Pt(111)/ML BiOBr / ML-r2SCAN+rVV10 with HSE06 band edges (remark: this method failed a lab check) / Schottky barrier Φn 0.19 eV
monolayer α-In2Se3 (tetrahedral In down) on NiTe2 / ML-r2SCAN+rVV10 with HSE06 band edges (remark: this method failed a lab check) / Schottky barrier Φn 0.60 eV
monolayer BiOI on graphite / ML-r2SCAN+rVV10 with HSE06 band edges (remark: this method failed a lab check) / Schottky barrier Φn -0.15 eV
monolayer phosphorene on Pd(111) / ML-r2SCAN+rVV10 with HSE06 band edges (remark: this method failed a lab check) / Schottky barrier Φn 0.50 eV
monolayer h-BN on TiS2 / ML-r2SCAN+rVV10 with HSE06 band edges (remark: this method failed a lab check) / Schottky barrier Φn 3.99 eV
VS2/ML SnO / ML-r2SCAN+rVV10 with HSE06 band edges (remark: this method failed a lab check) / Schottky barrier Φn 2.99 eV
Al(100)/ML BiOBr / ML-r2SCAN+rVV10 with HSE06 band edges (remark: this method failed a lab check) / Schottky barrier Φn -0.30 eV
TiN(100)/ML HfSe2 / ML-r2SCAN+rVV10 with HSE06 band edges (remark: this method failed a lab check) / Schottky barrier Φn 0.14 eV
monolayer Sb2Te3 on TiTe2 / ML-r2SCAN+rVV10 with HSE06 band edges (remark: this method failed a lab check) / Schottky barrier Φn 0.39 eV
monolayer ZrSe3 on Ru(11-20) / ML-r2SCAN+rVV10 with HSE06 band edges (remark: this method failed a lab check) / Schottky barrier Φn 0.18 eV
RuAl(110)/ML HfS2 / ML-r2SCAN+rVV10 with HSE06 band edges (remark: this method failed a lab check) / Schottky barrier Φn 0.46 eV
monolayer PtS2 on Co(10-10) / ML-r2SCAN+rVV10 with HSE06 band edges (remark: this method failed a lab check) / Schottky barrier Φn 1.31 eV
TiTe2/ML WSi2N4 / ML-r2SCAN+rVV10 with HSE06 band edges (remark: this method failed a lab check) / Schottky barrier Φn 2.00 eV
monolayer PtTe2 on Zn(10-10) / ML-r2SCAN+rVV10 with HSE06 band edges (remark: this method failed a lab check) / Schottky barrier Φn 0.70 eV
HfSiS/ML phosphorene / ML-r2SCAN+rVV10 with HSE06 band edges (remark: this method failed a lab check) / Schottky barrier Φn 0.79 eV
HfTe2/ML SnSe / ML-r2SCAN+rVV10 with HSE06 band edges (remark: this method failed a lab check) / Schottky barrier Φn 1.44 eV